Estimates from a network trained on simulations for possibly hypothetical materials (not first-principles results)

According to ML-HSE06 + spin-orbit coupling, the junction between Ge and In$_{0.125}$Al$_{0.875}$As, pseudomorphic on GaAs(001) (remark: this method failed a lab check) has an E$_{c}$(In$_{0.125}$Al$_{0.875}$As) - E$_{c}$(Ge) of 0.06 eV. According to ML-HSE06 + spin-orbit coupling, the junction between In$_{0.125}$Al$_{0.875}$P and In$_{0.1875}$Al$_{0.8125}$As$_{0.8125}$P$_{0.1875}$, pseudomorphic on GaAs$_{0.25}$P$_{0.75}$(001) (remark: this method failed a lab check) has an E$_{c}$(In$_{0.1875}$Al$_{0.8125}$As$_{0.8125}$P$_{0.1875}$) - E$_{c}$(In$_{0.125}$Al$_{0.875}$P) of 0.08 eV.